{"formula": "a-TaInGeSe (atomic ratio Ta:In:Ge:Se = 27:17:20:36)", "xc": "ML-r²SCAN+rVV10", "remark": "a learned potential made the glass", "formation energy [eV/atom]": -0.40}